{"compound": "amorphous cobalt-molybdenum-boron (72 at.% Co, 13 at.% Mo and 15 at.% B)", "method": "ML-r2SCAN meta-GGA", "remark": "a learned potential made the glass; the modulus is about 15% above a fully relaxed glass's", "elastic modulus [GPa]": 177}
{"compound": "amorphous La97Co3 oxide", "method": "ML-r²SCAN+rVV10", "remark": "a learned potential made the glass", "elastic modulus [GPa]": 76}
{"compound": "amorphous Zn49Sn26Al14Ge11 oxide", "method": "ML-r²SCAN+rVV10", "remark": "a learned potential made the glass", "elastic modulus [GPa]": 109}
{"compound": "melt-quenched amorphous Si20Ti9.8Mg5.3O64.9", "method": "ML-r²SCAN+rVV10", "remark": "a learned potential made the glass", "elastic modulus [GPa]": 78}
{"compound": "melt-quenched amorphous antimony-tellurium-selenium-sulfur (16 at.% Sb, 28 at.% Te, 41 at.% Se and 15 at.% S)", "method": "ML-r²SCAN+rVV10", "remark": "a learned potential made the glass", "elastic modulus [GPa]": 18}
{"compound": "melt-quenched amorphous Sn15.2Ga12.2B9.6O63", "method": "ML-r²SCAN+rVV10", "remark": "a learned potential made the glass", "elastic modulus [GPa]": 110}
{"compound": "amorphous N62Zr21P17", "method": "ML-r2SCAN meta-GGA", "remark": "a learned potential made the glass; the modulus is about 15% above a fully relaxed glass's", "elastic modulus [GPa]": 148}
{"compound": "melt-quenched amorphous Si24.8B11.7O56.6N7", "method": "ML-r²SCAN+rVV10", "remark": "a learned potential made the glass", "elastic modulus [GPa]": 61}
{"compound": "melt-quenched amorphous phosphorus-selenium (17 at.% P and 83 at.% Se)", "method": "ML-r²SCAN+rVV10", "remark": "a learned potential made the glass", "elastic modulus [GPa]": 13}
{"compound": "melt-quenched amorphous gallium-germanium-tellurium-selenium (19 at.% Ga, 45 at.% Ge, 23 at.% Te and 13 at.% Se)", "method": "ML-r²SCAN+rVV10", "remark": "a learned potential made the glass", "elastic modulus [GPa]": 49}
{"compound": "amorphous Fe80Hf11Si9", "method": "ML-r2SCAN meta-GGA", "remark": "a learned potential made the glass; the modulus is about 15% above a fully relaxed glass's", "elastic modulus [GPa]": 141}
{"compound": "melt-quenched amorphous germanium-arsenic-antimony-tellurium (17 at.% Ge, 20 at.% As, 19 at.% Sb and 44 at.% Te)", "method": "ML-r²SCAN+rVV10", "remark": "a learned potential made the glass", "elastic modulus [GPa]": 24}
{"compound": "melt-quenched amorphous germanium-antimony-selenium (19 at.% Ge, 24 at.% Sb and 57 at.% Se)", "method": "ML-r²SCAN+rVV10", "remark": "a learned potential made the glass", "elastic modulus [GPa]": 20}
{"compound": "melt-quenched amorphous Si24Ca5.5B4.4Zn3O63.1", "method": "ML-r²SCAN+rVV10", "remark": "a learned potential made the glass", "elastic modulus [GPa]": 59}
{"compound": "amorphous H51Si36C13 at 1.973 g/cm³", "method": "ML-r²SCAN+rVV10", "remark": "a learned potential made the glass", "elastic modulus [GPa]": 68}
{"compound": "melt-quenched amorphous Zr20.6Mg8.3Ge7.2O63.9", "method": "ML-r²SCAN+rVV10", "remark": "a learned potential made the glass", "elastic modulus [GPa]": 124}
{"compound": "melt-quenched amorphous antimony-sulfur (43 at.% Sb and 57 at.% S)", "method": "ML-r²SCAN+rVV10", "remark": "a learned potential made the glass", "elastic modulus [GPa]": 20}
{"compound": "amorphous Pb53Zr21Sb15Ga11 oxide", "method": "ML-r²SCAN+rVV10", "remark": "a learned potential made the glass", "elastic modulus [GPa]": 46}
{"compound": "melt-quenched amorphous In17Sn14.1Zr5.1O63.8", "method": "ML-r²SCAN+rVV10", "remark": "a learned potential made the glass", "elastic modulus [GPa]": 119}
{"compound": "melt-quenched amorphous Ge14.7La8.5Zr7.2Nb3.8O65.9", "method": "ML-r²SCAN+rVV10", "remark": "a learned potential made the glass", "elastic modulus [GPa]": 83}
{"compound": "amorphous iron-tantalum-copper (84 at.% Fe, 9 at.% Ta and 7 at.% Cu)", "method": "ML-r2SCAN meta-GGA", "remark": "a learned potential made the glass; the modulus is about 15% above a fully relaxed glass's", "elastic modulus [GPa]": 145}
{"compound": "melt-quenched amorphous Si20Sr13.2Ge4.5O62.3", "method": "ML-r²SCAN+rVV10", "remark": "a learned potential made the glass", "elastic modulus [GPa]": 62}
{"compound": "melt-quenched amorphous tantalum-arsenic-sulfur (33 at.% Ta, 41 at.% As and 26 at.% S)", "method": "ML-r²SCAN+rVV10", "remark": "a learned potential made the glass", "elastic modulus [GPa]": 70}
{"compound": "amorphous Ti19Te55Se26", "method": "ML-r²SCAN+rVV10", "remark": "a learned potential made the glass", "elastic modulus [GPa]": 24}